Machine-learning estimates, not calculations

orthorhombic Sr$_{2}$Ge(001)/tetragonal Sr$_{2}$TiO$_{4}$(001) was studied in estimated r2SCAN+rVV10, where its ideal work of separation equals 0.66 J/m^2.
a film of Sc(0001) on C-terminated Ti$_{3}$AlC(001) was studied in estimated r2SCAN+rVV10 (remark: this method has passed no lab check, and failed one on pairs that react), where its ideal work of separation equals 3.26 J/m^2.
cubic SrS(100)/β-PbF$_{2}$(111) was studied in estimated r2SCAN+rVV10, where its ideal work of separation equals 0.63 J/m^2.
Within estimated r2SCAN+rVV10, tetragonal PdHg(101)/zircon-type ZrSiO$_{4}$(110) (remark: this method failed a lab check: work of separation) is found to have an ideal work of separation of 0.54 J/m^2.
Within estimated r2SCAN+rVV10, P-31m Ta2N(0001) on R-3m Ba3Nb2O8(0001) (remark: this method failed a lab check: work of separation) is found to have an ideal work of separation of 0.71 J/m^2.
Pnma YCuS2(100) on Imma Zn2SnO4(001) [spinel (100)] was studied in estimated r2SCAN+rVV10, where its ideal work of separation equals 1.04 J/m^2.
Within estimated r2SCAN+rVV10, tetragonal YSi$_{2}$(001)/trigonal CaZn$_{2}$P$_{2}$(10-11) (remark: this method failed a lab check: work of separation) is found to have an ideal work of separation of 0.93 J/m^2.
a film of Li(110) on N-terminated tungsten carbide-structured TaN(0001) was studied in estimated r2SCAN+rVV10 (remark: this method has passed no lab check, and failed one on pairs that react), where its ideal work of separation equals 4.11 J/m^2.